Estimated by a model fitted to DFT

Formula	Space group	Case	Method	Remark	Result
α-quartz SiO2	-	nearest-neighbor pair of Re substituting for Si and Ba at a Si site	estimated HSE06	shallow levels aren't counted	ε(0/-1) measured down from the conduction band edge 4.37 eV
C	Fd-3m	nearest-neighbor pair of an extra, interstitial Co atom and substitutional S on the C sublattice	estimated HSE06	-	binding energy when E_F lies at the conduction band's bottom 2.64 eV
4H-SiC	P63mc	Sn on Si's site next to a vacancy of Si	ML-estimated HSE06	shallow levels aren't counted	-2/-3 thermodynamic level (from VBM) 2.71 eV
monoclinic Ga2O3	-	C at an O site next to an extra, interstitial Na atom	ML-predicted HSE06	-	binding energy at E_F = the host's own trapped hole's level -1.8 eV
zinc-blende CdTe	F-43m	complex of a Ge atom occupying a Cd site and a vacant Te site	surrogate HSE06	-	energy gain upon Ge_Cd(0) + v_Te(0) → Ge_Cd–v_Te(0) 0.78 eV
monoclinic ZrO2	-	Be_Zr + V_Zr complex in the -6 charge state	surrogate HSE06	-	migration energy 1.88 eV
diamond cubic Si	Fd-3m	interstitial F directly beside a single Cr interstitial	estimated HSE06	-	binding energy (positive if they attract) (Cr_i(+1) + F_i(+1) → Cr_i–F_i(+2)) -0.07 eV
In0.5Ga0.5As, with In and Ga in alternate (001) planes (the real alloy is mostly random)	-	nearest-neighbor pair of a N interstitial and Cu replacing an In atom	surrogate HSE06	shallow levels aren't counted	thermodynamic charge transition level (0/-1) from the valence band 0.19 eV
Si3N4	P63/m	B_int in charge state 0, β-phase	estimated HSE06	-	migration barrier 1.12 eV
hafnon, HfSiO4	-	C_i interstitial beside an Al atom occupying a Hf site	estimated HSE06	shallow levels aren't counted	transition level above valence band (+1/0) 3.69 eV
diamond-cubic Ge	Fd-3m	nearest-neighbor pair of a Sn_Ge substitution and barium in place of one germanium atom	ML-estimated HSE06	shallow levels aren't counted	ε(+1/0) measured down from the conduction band edge 0.58 eV
orthorhombic Si2N2O	-	nearest-neighbor pair of a vacant Si site and Ni substituting for Si	ML-predicted HSE06	-	binding energy, neutral complex from neutral partners 2.2 eV